Machine-learning estimates, not calculations

1. Ge2ON2(100) (Cmc2_1)/Rb2Se(110) (Fm-3m) stack: ML-r2SCAN+rVV10 work of separation 1.37 J/m²
2. GeTe(110) (Fm-3m)/Ca2Ta2O7(110) (Fd-3m) stack: ML-r2SCAN+rVV10 work of separation 0.47 J/m²
3. CrB(111) (Cmcm)/CdSe(110) (F-43m) stack: ML-r2SCAN+rVV10 (remark: this method failed a lab check: work of separation) work of separation 1.07 J/m²
4. Co(111) (Fm-3m)/MgPd(111) (Pm-3m) stack: ML-r2SCAN+rVV10 work of separation 2.85 J/m²
5. Zr3O(10-11) (R-3c)/Al2O3(100) (C2/m) stack: ML-r2SCAN+rVV10 (remark: this method failed a lab check: work of separation) work of separation 1.23 J/m²
6. YPt2(110) (Fd-3m)/Xe(110) (Fm-3m) stack: ML-r2SCAN+rVV10 (remark: this method failed a lab check: work of separation) work of separation 0.28 J/m²
7. K2PtCl4(001) (P4/mmm)/TmN(100) (Fm-3m) stack: ML-r2SCAN+rVV10 work of separation 0.31 J/m²
8. Pb(001) deposited on SrHfO3(001): ML-r2SCAN+rVV10 (remark: this method failed a lab check: a work of adhesion's change between two substrates) work of separation 0.55 J/m²
9. YGe(001) (Cmcm)/NdHg(110) (Pm-3m) stack: ML-r2SCAN+rVV10 work of separation 1.76 J/m²
10. Zr(0001) (P6_3/mmc)/Ag2F(01-11) (P-3m1) stack: ML-r2SCAN+rVV10 work of separation 3.7 J/m²
11. Ti3AlC(100) (Pm-3m)/Ti2AlC(0001) (P6_3/mmc) stack: ML-r2SCAN+rVV10 work of separation 3.99 J/m²
12. PrMg2(100) (Fd-3m)/YNi2(111) (Fd-3m) stack: ML-r2SCAN+rVV10 work of separation 2.57 J/m²
13. NdHg(100) (Pm-3m)/TmAu(100) (Pm-3m) stack: ML-r2SCAN+rVV10 work of separation 2.56 J/m²
14. LaMg2(100) (Fd-3m)/Cr3C2(001) (Pnma) stack: ML-r2SCAN+rVV10 work of separation 2.63 J/m²
15. Immm Rb2PtS2(001) on P42/mcm AgTaF6(001): ML-r2SCAN+rVV10 work of separation 0.97 J/m²
16. NbSb2(001) (C2/m)/CaAg(111) (Cmcm) stack: ML-r2SCAN+rVV10 work of separation 1.92 J/m²